Surrogate-model predictions

| crystal | functional | remark | ideal work of separation [J/m^2] |
|---|---|---|---|
| Pm-3m TbZn(111)/Pnma NiSi(001) | estimated r²SCAN+rVV10 | - | 3.18 |
| Pm-3m VIr3(111)/Fm-3m Mg2Si(111) | estimated r²SCAN+rVV10 | this method failed a lab check: work of separation | 2.57 |
| P63/mmc Ta4AlC3(0001) on Fm-3m Ag(111) | estimated r²SCAN+rVV10 | - | 3.18 |
| Pmmn Ag3Sn(001)/Pmmm KAuO2(011) | estimated r²SCAN+rVV10 | this method failed a lab check: work of separation | 0.7 |
| C2/m Pt3Si(10-1)/P2_1/m ZrSe3(001) | estimated r²SCAN+rVV10 | this method failed a lab check: work of separation | 0.91 |
| Fm-3m Pb(111) on Pmc21 AlGaN2(010) [wurtzite (10-10)] | estimated r²SCAN+rVV10 | this method failed a lab check: work of separation | 1.2 |
| I4/mcm W2B(001)/Amm2 BaTiO3(100) | estimated r²SCAN+rVV10 | this method failed a lab check: work of separation | 4 |
| P-3m1 Zr5Te6(10-10)/P6_3/mmc Ti(10-10) | estimated r²SCAN+rVV10 | - | 2.54 |
| Cmcm Sr3Sn2O7(100)/I-42d CdSnP2(100) | estimated r²SCAN+rVV10 | - | 0.73 |
| Cmcm Y3Ge4(001)/P6/mmm YGa2(11-20) | estimated r²SCAN+rVV10 | - | 1.81 |
| Pm-3m ThTe(110)/I-42d ZnSnP2(110) | estimated r²SCAN+rVV10 | this method failed a lab check: work of separation | 1.84 |
| Ta3N5(011) (pseudobrookite structure)/Ni(111) interface | estimated r²SCAN+rVV10 | this method failed its lab check | 1.99 |
| Fd-3m LiZn(100) on I-4 Ni3P(110) | estimated r²SCAN+rVV10 | - | 2.6 |
| Pnma Nb2C(100)/Pna2_1 ZnSiN2(100) | estimated r²SCAN+rVV10 | this method failed a lab check: work of separation | 3.41 |
| Fm-3m Xe(100)/Pmc2_1 AlGaN2(010) [wurtzite (10-10)] | estimated r²SCAN+rVV10 | - | 0.24 |
| P-3m1 Ag2F(01-11)/Fm-3m InTe(110) | estimated r²SCAN+rVV10 | - | 1.14 |
| C2/m NbSb2(10-1)/R-3c LaAlO3(0001) | estimated r²SCAN+rVV10 | this method failed a lab check: work of separation | 0.58 |
| Pm-3m Cu3Au(111)/P2_1/c Co2Al9(001) | estimated r²SCAN+rVV10 | - | 2.9 |
| P63/mmc Lu(0001) on Pnma GeS(100) | estimated r²SCAN+rVV10 | this method failed a lab check: work of separation | 2.28 |
| P6222 NbGe2(0001) on C2/c Nb2O5(100) | estimated r²SCAN+rVV10 | this method failed a lab check: work of separation | 1.37 |
| P6_3/mmc Zn(0001)/Fm-3m AgCl(100) | estimated r²SCAN+rVV10 | this method failed a lab check: work of separation | 0.79 |
| Pm-3m HfRu(110)/Fm-3m Li3Sb(100) | estimated r²SCAN+rVV10 | this method failed a lab check: work of separation | 1.87 |
| Pm-3m BaSnO3(110)/I4/mmm SnF4(001) | estimated r²SCAN+rVV10 | - | 0.59 |
| R-3m SmSI(0001)/I4/mmm Th2N2Te(101) | estimated r²SCAN+rVV10 | - | 0.48 |
| I4/mmm ZrH2(101)/F-43m BAs(111)A | estimated r²SCAN+rVV10 | this method failed a lab check: work of separation | 2.82 |
| B-ended ScB2(11−21) (aluminium diboride structure)/Li(110) interface | estimated r²SCAN+rVV10 | this method has passed no lab check, and failed one on pairs that react | 2.68 |
| Fm-3m PmPo(100)/R3m NiS(02-21) | estimated r²SCAN+rVV10 | - | 1.56 |
| P63/m Nb3Se4(10-10) on P42/n Ag4SiO4(110) | estimated r²SCAN+rVV10 | this method failed a lab check: work of separation | 1.84 |
| I4/m Ti5Te4(100)/P-3m1 AgScSe2(10-10) | estimated r²SCAN+rVV10 | this method failed a lab check: work of separation | 0.84 |
| C2/m CuNbO3(021)/Fm-3m Li2Te(111) | estimated r²SCAN+rVV10 | - | 0.75 |
| I4/mcm Hf2Si(001)/Pmmn CuTe(001) | estimated r²SCAN+rVV10 | - | 2.41 |
| P42/mnm Ti2N(110) on P6/mmm ZrB2(0001) | estimated r²SCAN+rVV10 | - | 6.19 |